Within ML-r2SCAN, MgIn2Ag (space group P4/mmm) is found to have an unscreened Drude plasma energy of 8.50 eV.

Within ML-r2SCAN, VCo3Sb7 (space group P-6m2) is found to have an unscreened Drude plasma energy of 2.32 eV.